{"formula": "triclinic BaGe", "sg": "P-1, no. 2", "xc": "ML-r2SCAN meta-GGA", "elastic constant (C12) [GPa]": 18}
{"formula": "monoclinic Y5GeS4", "sg": "C2/m, no. 12", "xc": "ML-r2SCAN+rVV10", "reflectance (550 nm) [%]": 23}
{"formula": "orthorhombic SnSrOTe", "sg": "Pnma, no. 62", "case": "T/K = 300", "xc": "ML-r2SCAN+rVV10", "lattice thermal conductivity [W/(m K)]": 1.2}
{"formula": "cubic Hg3OCl4", "sg": "P2_13, no. 198", "xc": "ML-r2SCAN meta-GGA", "elastic constant (C12) [GPa]": 19}